Machine-learning estimates, not calculations

* c-In$_{2}$O$_{3}$, complex formed by Sc replacing In and Si replacing In: estimated HSE06 binding energy (Sc$_\text{In}^{0}$ + Si$_\text{In}^{1+}$ → (Sc$_\text{In}$–Si$_\text{In}$)$^{1+}$, energy cost of separating the pair) 0.16 eV
* wurtzite GaN (P6$_{3}$mc), complex formed by Ge replacing Ga and Na replacing Ga: ML-HSE06 binding energy (neutral pair from neutral constituents, energy cost of separating the pair) 3.3 eV
* HfO2 (Pca21), Mg on Hf's site next to interstitial O: estimated HSE06 binding energy (Mg$_\text{Hf}^{0}$ + O$_\text{i}^{0}$ → (Mg$_\text{Hf}$–O$_\text{i}$)$^{0}$, energy cost of separating the pair) 1.59 eV
* InGaZnO$_{4}$ (P2/m), complex formed by Ti replacing Ga and the H interstitial, an ordered alloy: estimated HSE06 binding energy (E$_{F}$ = E$_{v}$ + E$_{g}$/2, energy cost of separating the pair) -0.25 eV
* 4H-SiC, complex formed by Ga replacing Si and Zn replacing C: estimated HSE06 binding energy (Ga$_\text{Si}^{1-}$ + Zn$_\text{C}^{0}$ → (Ga$_\text{Si}$–Zn$_\text{C}$)$^{1-}$, energy cost of separating the pair) 0.45 eV
* α-quartz SiO$_{2}$ (P3$_{2}$21), complex formed by N replacing O and a Si vacancy defect: ML-estimated HSE06 binding energy (N$_\text{O}^{1-}$ + Vac$_\text{Si}^{0}$ → (N$_\text{O}$–Vac$_\text{Si}$)$^{1-}$, energy cost of separating the pair) 3.27 eV
* beta-Si3N4 (P63/m), Mg on Si's site next to Sn on Si's site: estimated HSE06 binding energy (Mg$_\text{Si}^{0}$ + Sn$_\text{Si}^{0}$ → (Mg$_\text{Si}$–Sn$_\text{Si}$)$^{0}$, energy cost of separating the pair) 0.33 eV
* theta-Al$_{2}$O$_{3}$, complex formed by Mg replacing Al and Mg replacing Al: ML-HSE06 binding energy (n-type limit, E$_{F}$ = E$_{c}$, energy cost of separating the pair) -0.52 eV